crystal & space group & system & functional & remark & result \\
\hline
Ge2OF2 & C2/m & - & ML-r2SCAN and r2SCAN+rVV10 & - & electronic part of the relative permittivity (ε_el) 3.65 \\
RhOCl (310) surface & F-43m & - & ML-r2SCAN meta-GGA & - & E_vac − E_VBM 5.90 eV \\
HfSiO4 & Cmmm & Hf vacancy & ML-HSE06 hybrid DFT & further charges may be stable & (1+/0) charge transition level above the VBM 0.72 eV \\
β-(AlxGa1−x)2O3 (x = 0.125)/β-Al1.25In0.25Ga0.5O3 heterostructure grown on β-AlGaO3(−201) & - & - & an ML model of a dielectric-dependent hybrid + spin-orbit coupling & this method failed a lab check & valence band discontinuity ΔE_v (positive if higher in β-Al0.25Ga1.75O3) 0.04 eV \\
Zn4Si6N12Te & I-43m & - & ML-HSE06 hybrid DFT & - & estimated energy band gap 4.49 eV \\
LiScSe2 & R-3m & - & ML-r2SCAN meta-GGA & without LO-TO splitting & highest optical phonon frequency at Γ 309 1/cm \\
ordered Ba1.5Sr0.5Ge & Ibam & - & ML-r2SCAN meta-GGA & - & effective mass (holes) 0.44 m₀ \\
La20.5Al11.2Hf4.2Ti2.7O61.4 glass & - & - & ML-r2SCAN with HSE06's shift & a learned potential made the glass; this method failed a lab check & estimated Tauc bandgap E_g 4.89 eV \\